Rough figures, taken from calculations and perturbed at random.

Checked the approximate r2SCAN E_mig along [0 0 1] for W migration by the vacancy mechanism in HfO2 (P21/c, monoclinic, on Hf's site, paired with a vacancy of Hf, charge -2) (remark: The r2SCAN search in the smaller supercell gave a path whose top lies 0.2 eV above this path's highest saddle in that same cell) and got 2.76 eV.
For the E_mig along [0 0 1] for interstitial vanadium diffusion in β-Ga2O3 (C2/m, q = +3, unpaired electrons: 2) (remark: In r2SCAN a form with the displaced host atom further from the guest, or the host further rearranged, lies up to 0.2 eV below the lowest compact form), the approximate r2SCAN value is about 0.7 eV.
Method: approximate r2SCAN; property: migration barrier for 3D percolation; structure: interstitial Ni diffusion in Ge (q = 0); value: 1.2 eV.
In the case of interstitial Pt diffusion in bulk 2H-WSe2 (P63/mmc, q = 0), the 2D migration barrier in the (0 0 1) plane from approximate r2SCAN is about 1.28 eV.
Estimated migration barrier for 3D percolation for vacancy-assisted diffusion of substitutional As on Si sites in Si (q = -1, unpaired electrons: 2) (remark: If the spin changes on the way, to 0 unpaired electrons, the barrier in r2SCAN could be as low as 1.15 eV; If the spin changes on the way, to 0 unpaired electrons, the barrier in HSE06 could be as low as 1.19 eV) (approximate HSE06): 1.4 eV.
The approximate HSE06 data give the migration barrier for 3D percolation for interstitial Ni diffusion in ordered zinc-blende Si0.5Ge0.5 (F-43m, q = 0) as about 0.33 eV.
For vacancy-assisted diffusion of substitutional Zr on Au sites in Au, the approximate r2SCAN migration barrier for 3D percolation is about 1.9 eV.
With the approximate r2SCAN functional, the E_mig along [0 1 0] for interstitial Hf diffusion in θ-Al2O3 (C2/m, q = +4) (remark: The lowest form distorts the whole of the smaller supercell, so paths through it had only the larger one's lighter search; In r2SCAN a form with the displaced host atom further from the guest, or the host further rearranged, lies up to 0.3 eV below the lowest compact form) works out to 1.47 eV.
